Surrogate-model predictions

Crystal, Space group, System, Theory, Remark, Result
cubic BAs, F-43m, As on B's site next to a vacancy of As, ML-predicted HSE06, shallow levels aren't counted, (+1/0) level relative to the valence band maximum 1.03 eV
4H-SiC, P63mc, N incorporated on the Si sublattice next to Co incorporated on the Si sublattice, estimated HSE06, shallow levels aren't counted, (0/-1) level relative to the valence band maximum 1.49 eV
ZrHfO4, Pc, "Sr incorporated on the Hf sublattice next to Sb incorporated on the Zr sublattice, atomically ordered alloy", ML-estimated HSE06, shallow levels aren't counted, (+1/-1) level relative to the valence band maximum 1.09 eV
α-Al2O3, -, F interstitial defect next to La incorporated on the Al sublattice, estimated HSE06, shallow levels aren't counted, (+2/+1) level relative to the valence band maximum 0.35 eV
ZnGaInO4, P2/m, "Na incorporated on the In sublattice next to Mn incorporated on the Ga sublattice, atomically ordered alloy", estimated HSE06, shallow levels aren't counted, (-1/-2) level relative to the valence band maximum 1.93 eV
ZrSiO4, I41/amd, Cl on O's site next to Hf on Zr's site, surrogate HSE06, shallow levels aren't counted, (0/-1) level relative to the valence band maximum 5.57 eV
HfO2, Pca21, S incorporated on the O sublattice next to Mn incorporated on the Hf sublattice, ML-HSE06, shallow levels aren't counted, (+3/+1) level relative to the valence band maximum 1.68 eV
cassiterite (SnO2), -, Cu interstitial defect next to As incorporated on the Sn sublattice, ML-estimated HSE06, shallow levels aren't counted, (+3/+2) level relative to the valence band maximum 1.13 eV
β-Ga2O3, C2/m, Ge on Ga's site next to interstitial Cl, ML-estimated HSE06, shallow levels aren't counted, (+1/0) level relative to the valence band maximum 3.06 eV
alpha-Ge, -, substitutional Lu next to substitutional La, estimated HSE06, shallow levels aren't counted, (+1/0) level relative to the valence band maximum 0.1 eV
wurtzite GaN, P63mc, O interstitial defect next to a Na interstitial defect, estimated HSE06, shallow levels aren't counted, (+1/-1) level relative to the valence band maximum 2.17 eV
beta-Si3N4, -, Ga incorporated on the Si sublattice next to Ba incorporated on the Si sublattice, ML-predicted HSE06, shallow levels aren't counted, (-1/-2) level relative to the valence band maximum 2.4 eV
wurtzite ZnO, P63mc, Li on Zn's site next to interstitial F, estimated HSE06, shallow levels aren't counted, (0/-1) level relative to the valence band maximum 0.95 eV
tetragonal SrTiO3, I4/mcm, Fe on Ti's site next to K on Ti's site, surrogate HSE06, shallow levels aren't counted, (-1/-2) level relative to the valence band maximum 1.05 eV
rhombohedral perovskite AlLaO3, -, In incorporated on the Al sublattice next to Fe incorporated on the La sublattice, estimated HSE06, shallow levels aren't counted, (0/-1) level relative to the valence band maximum 2.64 eV
hexagonal La2O3, P-3m1, Sc on La's site next to interstitial F, ML-predicted HSE06, shallow levels aren't counted, (0/-1) level relative to the valence band maximum 1.03 eV
zircon-type HfSiO4, -, H interstitial defect next to Zr incorporated on the Hf sublattice, ML-HSE06, shallow levels aren't counted, (-1/-2) level relative to the valence band maximum 6.55 eV
diamond (C), -, Na interstitial defect next to a Mn interstitial defect, ML-HSE06, shallow levels aren't counted, (+1/0) level relative to the valence band maximum 3.75 eV
α-quartz SiO2, -, Cu interstitial defect next to Ca incorporated on the Si sublattice, ML-predicted HSE06, shallow levels aren't counted, (-1/-3) level relative to the valence band maximum 7.44 eV
cubic BN, -, Ta incorporated on the B sublattice next to F incorporated on the N sublattice, surrogate HSE06, shallow levels aren't counted, (0/-1) level relative to the valence band maximum 4.68 eV
hexagonal GeO2, -, Br incorporated on the O sublattice next to Be incorporated on the Ge sublattice, ML-estimated HSE06, shallow levels aren't counted, (0/-1) level relative to the valence band maximum 2.19 eV
monoclinic ZrO2, -, Li interstitial defect next to F incorporated on the O sublattice, surrogate HSE06, shallow levels aren't counted, (+1/0) level relative to the valence band maximum 4.81 eV
sinoite (Si2N2O), -, N monovacancy next to Mg incorporated on the Si sublattice, ML-predicted HSE06, shallow levels aren't counted, (0/-1) level relative to the valence band maximum 1.46 eV
ZB GaAs, -, F interstitial defect next to W incorporated on the Ga sublattice, ML-predicted HSE06, shallow levels aren't counted, (+1/0) level relative to the valence band maximum 0.64 eV
diamond cubic Si, -, vanadium interstitial defect next to a Si interstitial, surrogate HSE06, shallow levels aren't counted, (+1/0) level relative to the valence band maximum 0.78 eV
2H-AlN, -, P incorporated on the Al sublattice next to Fe incorporated on the Al sublattice, surrogate HSE06, shallow levels aren't counted, (+1/-1) level relative to the valence band maximum 4.31 eV
2H-WSe2, P63/mmc, La on W's site next to interstitial Mn, surrogate HSE06, shallow levels aren't counted, (+2/+1) level relative to the valence band maximum 0.02 eV
2H-MoS2, P63/mmc, interstitial Cl next to interstitial Cu, ML-HSE06, shallow levels aren't counted, (+1/0) level relative to the valence band maximum 0.59 eV
zincblende SiGe, -, "Sb incorporated on the Si sublattice next to Br incorporated on the Si sublattice, atomically ordered alloy", ML-HSE06, shallow levels aren't counted, (+2/+1) level relative to the valence band maximum 0.57 eV
zincblende ZnTe, -, H interstitial defect next to Mn incorporated on the Zn sublattice, surrogate HSE06, shallow levels aren't counted, (-1/-2) level relative to the valence band maximum 1.87 eV
cubic AlAs, -, C interstitial defect next to Mg incorporated on the Al sublattice, estimated HSE06, shallow levels aren't counted, (0/-1) level relative to the valence band maximum 0.86 eV
tetragonal SnO, -, Sr incorporated on the Sn sublattice next to As incorporated on the O sublattice, estimated HSE06, shallow levels aren't counted, (0/-1) level relative to the valence band maximum 0.37 eV